Surrogate-model predictions

compound; method; remark; result
AgMg(110) on HfSi(111) (FeB structure); ML-r2SCAN+rVV10; this method has passed no lab check, and failed one on pairs that react; work of interfacial separation per unit area 2.12 J/m²
Al(111)/NiGe(011) interface; ML-r2SCAN+rVV10; this method has passed no lab check, and failed one on pairs that react; work of interfacial separation per unit area 1.96 J/m²
cubic OsSi(110) grown on cubic RuSi(110); ML-r2SCAN+rVV10; -; interface separation energy 5.62 J/m²
cubic TiN(100) grown on orthorhombic W₂C(101); ML-r2SCAN+rVV10; -; interface separation energy 3.32 J/m²
P-3m1 NiTe2(0001) on R-3 Pd20Te7(11-20); ML-r2SCAN+rVV10; -; interface separation energy 1.29 J/m²
I41/amd HfSiO4(110) on C2/c LaNbO4(010); ML-r2SCAN+rVV10; -; interface separation energy 1.15 J/m²
cubic LaPb₃(100) grown on cubic ScAl₃(111); ML-r2SCAN+rVV10; -; interface separation energy 1.67 J/m²
monoclinic SrBi₂O₄(100) grown on orthorhombic Te₂SO₇(010); ML-r2SCAN+rVV10; -; interface separation energy 0.14 J/m²
trigonal Sb₂Te(0001) grown on trigonal CaMg₂Sb₂(0001); ML-r2SCAN+rVV10; this method failed a lab check: work of separation; interface separation energy 0.36 J/m²
cubic SrTiO₃(100) grown on orthorhombic Zn₂SnO₄(001) [spinel (100)]; ML-r2SCAN+rVV10; -; interface separation energy 1.52 J/m²
P4/mmm TiAl(101) on P-6m2 WC(10-11); ML-r2SCAN+rVV10; -; interface separation energy 4.35 J/m²
hexagonal LaSeF(10-12) grown on hexagonal Si₃N₄(10-10); ML-r2SCAN+rVV10; -; interface separation energy 1.68 J/m²